Surrogate-model predictions for known or invented materials (not first-principles results)

TiCoPt₆ (P4/mmm)
functional: ML-r²SCAN
predicted Eg: 0.00 eV

interface of In₀.₆₂₅Al₀.₃₇₅As₀.₃₇₅P₀.₆₂₅ with InAs on a (001) GaAs substrate
functional: ML-HSE06 with spin–orbit coupling
remark: this method failed a lab check
conduction band offset (second layer relative to the first layer): -0.81 eV

CuTe₃P₄Au₂Br₃ (Pc), vacant Te site (VTe)
functional: ML-DD-RSH-CAM
remark: further charges may be stable
(0/−) thermodynamic transition level above the valence band edge: 1.37 eV

crystalline TaTiN₂ gate on SiO₂
functional: ML-r²SCAN
remark: a learned potential made the glass
unrelaxed W_sep: 0.42 J m-2

ScInSn₃Ru (P6̄2m)
functional: ML-r²SCAN
predicted Eg: 0.00 eV

ThMn₂SiGe (C2/m)
functional: ML-r²SCAN+rVV10
bulk elastic modulus: 101 GPa

Cu2ZnSiTe2S2 (C2), N on Te's site, in the growth that favours it most
functional: ML-r²SCAN with HSE06 band edges
remark: further charges may be stable
defect formation energy E^f for a mid-gap Fermi level: 2.74 eV

hexagonal NiAs (101̄0) on top of orthorhombic InPO₄ (011)
functional: ML-r²SCAN+rVV10 with HSE06 band edges
remark: this method failed a lab check
electron Schottky barrier: 1.48 eV

non-crystalline 79.1ZnO-9.9Ga₂O₃-11CaO (mol%)
functional: ML-r²SCAN+rVV10
remark: a learned potential made the glass
elastic modulus (E): 88 GPa

amorphous Si70B20Al10 oxide
functional: ML-r²SCAN+rVV10
remark: a learned potential made the glass
formation energy: -2.90 eV atom⁻¹

non-crystalline 72.6SrO-27.4Ta₂O₅ (mol%)
functional: ML-r²SCAN+rVV10
remark: a learned potential made the glass
mass density ρm: 6.10 g/cm3

cubic Pd₁₃Te₃ (100) on top of hexagonal InN (101̄0)
functional: ML-r²SCAN+rVV10 with HSE06 band edges
remark: this method failed a lab check
electron Schottky barrier: -0.48 eV